Predictions of a model fitted to DFT for materials that may not exist.

## TlTi₅Se₈ (No. 12), selenium-on-thallium antisite defect
ML-r2SCAN+rVV10 with HSE06 band edges results
remark: further charges may be stable
transition level above valence band (0/-1): 0.5 eV

## amorphous Se87Hf13 oxide
ML-r2SCAN+rVV10 results
remark: a learned potential made the glass
density: 4.6 g/cm³